Surrogate-model predictions for materials that may not exist.

When amorphous Lu61Mo28W11 oxide is calculated with ML-r2SCAN (remark: a learned potential made the glass), the static dielectric constant is 15.
When triclinic CsMnSn₃S₈ (space group P1) is calculated with ML-r²SCAN+U, the electron effective mass is 3 electron masses.
We ran ML-HSE06 on amorphous 63SiO₂·37MgO (remark: a learned potential made the glass) and found that its estimated gap with tail states is 5.5 eV.
We ran ML-r2SCAN on the N impurity in Ni at T = 750 K and found that its free energy of segregation to grain boundaries is -0.8 eV.